Output of a DFT surrogate for possibly hypothetical materials (not first-principles results):

Calculations on AgTlReCl6 [C2221] with ML-r2SCAN shifted to the HSE06 gap yield a double refraction at long wavelengths of 0.053.

With ML-r2SCAN+rVV10 shifted to the HSE06 gap, we obtain for Nd8Al7CoTe24 [P-1] a double refraction at long wavelengths of 0.207.

Calculations on FrRbO [R3m] with ML-r2SCAN+rVV10 shifted to the HSE06 gap yield a double refraction at long wavelengths of 0.038.

Calculations on Tl2PbP4O12 [I-4] with ML-r2SCAN shifted to the HSE06 gap yield a double refraction at long wavelengths of 0.0170.